Estimates, from a fitted model

# ML-estimated Hill shear modulus [gigapascals]; ML-estimated thermal conductivity [W m⁻¹ K⁻¹]; ML-estimated highest zone-centre phonon frequency [cm⁻¹]
Zr6SiAlS4 (space group P6_3/mmc): 68 6.1 410
ZnGa2Si0.9Ge0.1As4: 45.3 8.2 390
Ca0.42Ni4Sb7.76Sn4.24: 42.3 17.5 220
Te1.2Se0.8O3F2 (space group P-1): 16.9 1.09 810
Fe2.925Ca0.081Mg0.069Al1.9Ge0.1Si2.9O12: 94 4.16 1000
MgNi0.4Se0.6 (space group Pm-3m): 32.5 19.3 290
Au0.8Co6.32W0.8272V0.0528: 87 16.7 280
NiP3Ru3 (space group Cmcm): 86 10.6 480
Co0.99La0.05Mg0.95: 42.9 14.7 350
TaSi: 113 25.3 470
B6Bi: 131 32.6 1100
Ni4S: 61 8.8 350
Mn(FO)3: 10.7 1.87 1100
Sn2CS: 25.5 11.5 740
Ti3Mo2: 53 18.7 290
Zn0.555Co0.185Fe0.18Mg0.08Al2O4 (space group Fd-3m): 102 6.7 810
Rb10Mn3F22: 12.7 0.96 540
Mg3Ge0.05Sb1.4425Bi0.4975Te0.01: 15.0 1.24 260
Ti5In4Rh2 (space group Pbam): 57 5.1 300
V0.94Cr0.06N: 153 19.6 480
EuFe1.98Co0.02As2: 33.3 3.03 260
Ti3Pt0.8Al0.2C: 93 6.2 660
BaCu3Ge4O12: 47.3 3.35 870
Pb0.26Bi0.74Ti0.5Co0.5O3: 48.3 1.22 740